ML-r2SCAN+rVV10 gives Sc$_{4}$Bi$_{2}$SbAs in P2/m, monoclinic a shear modulus G of 43.6 GPa.

ML-r2SCAN+rVV10 predicts that PbSi$_{2}$S$_{6}$ in I-42d, tetragonal has a shear modulus G of 14.0 GPa.